Machine-learning estimates, not calculations

| Crystal | Symmetry | System | Method | Remark | Result |
|---|---|---|---|---|---|
| bixbyite In2O3 | - | O interstitial directly beside one La atom in place of a host In atom | ML-predicted HSE06 | - | neutral-state association energy 0.51 eV |
| 4H-SiC | P63mc | Sc_Si-Mn_i complex | estimated HSE06 | - | binding energy (positive if they attract) (Sc_Si(-1) + Mn_i(0) → Sc_Si–Mn_i(-1)) 0.58 eV |
| monoclinic HfO2 | - | complex of a H atom at an interstitial site and a Na interstitial | ML-estimated HSE06 | - | E_B (neutral) 3.38 eV |
| silicon | - | Na at an interstitial site in the first coordination shell of the Ag_Si substitutional defect | ML-predicted HSE06 | shallow levels aren't counted | 0/-1 charge-state transition energy above the VBM 0.77 eV |
| beta-N₄Si₃ | - | complex of a Sn substitutional on Si and an interstitial vanadium atom | ML-predicted HSE | shallow levels aren't counted | (2−/1−) charge transition level above the VBM 5.13 eV |
| monoclinic ZrO2 | - | S substituting for O directly beside a single Al atom replacing Zr | surrogate HSE06 | - | pair binding energy at total charge +3 3.21 eV |
| 2H-WSe2 | P63/mmc | cadmium at a tungsten site paired with iron replacing a tungsten atom | ML-predicted HSE06 | shallow levels aren't counted | location of ε(0/-1) above the valence band edge 0.47 eV |
| α-quartz SiO2 | - | F_i defect next to one S atom in place of a host O atom | ML-predicted HSE06 | - | binding energy of the complex formed via S_O(+1) + F_i(+1) → S_O–F_i(+2) 2.76 eV |